Estimates, from a fitted model

# ML-estimated characteristic Debye temperature [K]; ML-estimated enthalpy of formation [eV/atom]
Mn2W | 400 0.00
Ba2NiGe3 (P6/mmm) | 229 -0.61
K2PO4 | 352 -2.56
Fe3Al9Si | 549 -0.29
Ho2Ce | 150 -0.05
Pr2Te2O (R-3m) | 208 -2.42
La2N5Si4 | 557 -1.37
Mo0.81V0.19 | 447 -0.09